Crystal; Theory; Remark; E [GPa]
melt-quenched amorphous Nb61H39 (density 2.129 g/cm³); ML-r2SCAN+rVV10; a learned potential made the glass; 144